Surrogate-model predictions

We ran estimated r²SCAN+rVV10 on InBi(001) (P4/nmm) deposited on ScAlO3(100) (Pnma) (remark: this method failed a lab check: work of separation) and found that its work of separation is 0.45 J/m^2.

When TaB(001) (Cmcm) deposited on Hf(10-11) (P63/mmc) is calculated with estimated r²SCAN+rVV10, the work of separation is 4.67 J/m^2.

When Nb3Au(100) (Pm-3n) deposited on CaGeN2(110) (I-42d) is calculated with estimated r²SCAN+rVV10 (remark: this method failed a lab check: work of separation), the work of separation is 3.12 J/m^2.

When R-3m AgScO2(0001) on F-43m BP(111)B is calculated with estimated r²SCAN+rVV10, the work of separation is 2.37 J/m^2.

When ScS(100) (Fm-3m) deposited on V2AlC(0001) (P63/mmc) is calculated with estimated r²SCAN+rVV10, the work of separation is 2.6 J/m^2.

We ran estimated r²SCAN+rVV10 on TmAu(100) (Pm-3m) deposited on AgCl(100) (Fm-3m) (remark: this method failed a lab check: work of separation) and found that its work of separation is 2.29 J/m^2.

When CaTe(100) (Fm-3m) deposited on CdS(11-20) (P63mc) is calculated with estimated r²SCAN+rVV10, the work of separation is 0.39 J/m^2.

We ran estimated r²SCAN+rVV10 on Ta(110) (Im-3m) deposited on Nb3Ge(100) (Pm-3n) and found that its work of separation is 4.29 J/m^2.

We ran estimated r²SCAN+rVV10 on ZrRu(110) (Pm-3m) deposited on BaSe3(101) (P-421m) (remark: this method failed a lab check: work of separation) and found that its work of separation is 2.83 J/m^2.

We ran estimated r²SCAN+rVV10 on C2 Ni5Ge3(100) on Fd-3m ZrMo2(111) and found that its work of separation is 4.76 J/m^2.

When FeB(001) (Pnma) deposited on Ta2C(10-10) (P-3m1) is calculated with estimated r²SCAN+rVV10, the work of separation is 4.65 J/m^2.

When TaN(10-10) (P-6m2) deposited on AlNbO4(001) (C2/m) is calculated with estimated r²SCAN+rVV10 (remark: this method failed a lab check: work of separation), the work of separation is 0.63 J/m^2.